To the reader: each result here is what a machine-learned model estimates the named functional would give, not a calculation or measurement. Some random noise has been added.

Surrogate hybrid DFT (HSE06) predicts the pair binding energy for neutral defects (energy released on pairing) for C on F's site next to Ru on Ca's site in CaF2 (Fm-3m) to be 8.1 eV.
The surrogate hybrid DFT (HSE06) number for the Eb for neutral pair from neutral constituents (positive means attraction) of Mg_Al-Ti_i in AlAs is about 2.69 eV.
Based on surrogate hybrid DFT (HSE06), the binding energy (positive if they attract) (between neutral defects) for a Fe–Cl defect pair ($\mathrm{Fe_{Sc}}$–$\mathrm{Cl_{i}}$) in cubic Sc$_{2}$O$_{3}$ (No. 206) is estimated at 2.0 eV.
Question: For Re replacing In paired with a P monovacancy in InP, what is the binding energy of the complex (neutral defects, positive if bound) in surrogate hybrid DFT (HSE06)? Answer: -0.3 eV.
